Values estimated by a neural network for real and hypothetical materials (not simulated directly).

At the ML-DFT (r2SCAN) level, a-La0.8Zr0.2O1.6 (remark: a learned potential made the glass) shows a static dielectric constant ε0 of 26.4.
According to ML-DFT (r2SCAN), a-SiScOxNy (Si:Sc = 66:34, O:N = 51:49) (remark: a learned potential made the glass) has a static dielectric constant ε0 of 11.2.
At the ML-DFT (r2SCAN) level, amorphous Sn69Si31 oxynitride with 40% N (remark: a learned potential made the glass) shows a static dielectric constant ε0 of 17.4.
At the ML-DFT (r2SCAN) level, a-La0.44Ga0.33Nb0.23O1.73 (remark: a learned potential made the glass) shows a static dielectric constant ε0 of 19.8.
According to ML-DFT (r2SCAN), a-SiZrWOxNy (Si:Zr:W = 82:9:9, O:N = 53:47) (remark: a learned potential made the glass) has a static dielectric constant ε0 of 8.1.
At the ML-DFT (r2SCAN) level, a-Zn0.73W0.15Ge0.12O1.42 (remark: a learned potential made the glass) shows a static dielectric constant ε0 of 12.9.
According to ML-DFT (r2SCAN), a-B0.54La0.24Y0.22O1.5 (remark: a learned potential made the glass) has a static dielectric constant ε0 of 12.7.
At the ML-DFT (r2SCAN) level, amorphous As80Zr20 oxynitride with 29% N (remark: a learned potential made the glass) shows a static dielectric constant ε0 of 13.3.
At the ML-DFT (r2SCAN) level, a-Al0.56Sr0.29K0.15O1.205 (remark: a learned potential made the glass) shows a static dielectric constant ε0 of 9.4.
According to ML-DFT (r2SCAN), a-Zr0.87Si0.07Lu0.06O1.97 (remark: a learned potential made the glass) has a static dielectric constant ε0 of 21.8.
At the ML-DFT (r2SCAN) level, a-Ge0.31Si0.03As0.11Se0.55 (remark: a learned potential made the glass) shows a static dielectric constant ε0 of 11.9.
According to ML-DFT (r2SCAN), a-Al0.45Si0.29Zn0.26O1.515 (remark: a learned potential made the glass) has a static dielectric constant ε0 of 7.8.
According to ML-DFT (r2SCAN), a-BSiOxNy (B:Si = 60:40, O:N = 38:62) (remark: a learned potential made the glass) has a static dielectric constant ε0 of 5.41.
At the ML-DFT (r2SCAN) level, amorphous Nb55Sb22Al13Hf10 oxide (remark: a learned potential made the glass) shows a static dielectric constant ε0 of 17.9.
According to ML-DFT (r2SCAN), a-Bi0.54Pb0.46O1.27 (remark: a learned potential made the glass) has a static dielectric constant ε0 of 21.3.
According to ML-DFT (r2SCAN), amorphous As22P7Se44Te27 (remark: a learned potential made the glass) has a static dielectric constant ε0 of 16.8.
According to ML-DFT (r2SCAN), a-Ge0.54Si0.28Se0.18 (remark: a learned potential made the glass) has a static dielectric constant ε0 of 17.7.
At the ML-DFT (r2SCAN) level, a-TiAlOxNy (Ti:Al = 61:39, O:N = 80:20) (remark: a learned potential made the glass) shows a static dielectric constant ε0 of 21.7.
At the ML-DFT (r2SCAN) level, amorphous Al50Hf47Nb3 oxide (remark: a learned potential made the glass) shows a static dielectric constant ε0 of 14.2.
At the ML-DFT (r2SCAN) level, a-Ge0.39As0.2Se0.41 (remark: a learned potential made the glass) shows a static dielectric constant ε0 of 16.5.
At the ML-DFT (r2SCAN) level, amorphous B46Hf42Ti12 oxide (remark: a learned potential made the glass) shows a static dielectric constant ε0 of 11.6.
According to ML-DFT (r2SCAN), amorphous Si67B25Al8 oxynitride with 17% N (remark: a learned potential made the glass) has a static dielectric constant ε0 of 4.41.
According to ML-DFT (r2SCAN), a-Hf0.77Sn0.16Ga0.07O1.965 (remark: a learned potential made the glass) has a static dielectric constant ε0 of 17.7.
At the ML-DFT (r2SCAN) level, a-HfMgOxNy (Hf:Mg = 94:6, O:N = 85:15) (remark: a learned potential made the glass) shows a static dielectric constant ε0 of 20.8.
According to ML-DFT (r2SCAN), amorphous Ge48Al28Bi16Ni8 oxide (remark: a learned potential made the glass) has a static dielectric constant ε0 of 9.9.
According to ML-DFT (r2SCAN), a-In0.64W0.21Al0.15O1.815 (remark: a learned potential made the glass) has a static dielectric constant ε0 of 15.1.
According to ML-DFT (r2SCAN), amorphous Ta59Ni22Nb19 oxide (remark: a learned potential made the glass) has a static dielectric constant ε0 of 18.7.
According to ML-DFT (r2SCAN), a-Ti0.85Al0.11Nb0.04O1.965 (remark: a learned potential made the glass) has a static dielectric constant ε0 of 28.3.
According to ML-DFT (r2SCAN), a-Si0.57B0.35Ta0.08O1.865 (remark: a learned potential made the glass) has a static dielectric constant ε0 of 4.23.
According to ML-DFT (r2SCAN), amorphous Al51Zr41Si8 oxide (remark: a learned potential made the glass) has a static dielectric constant ε0 of 13.9.
At the ML-DFT (r2SCAN) level, a-La0.89W0.11O1.665 (remark: a learned potential made the glass) shows a static dielectric constant ε0 of 25.3.
At the ML-DFT (r2SCAN) level, amorphous Ta31Se31S38 (remark: a learned potential made the glass) shows a static dielectric constant ε0 of 15.5.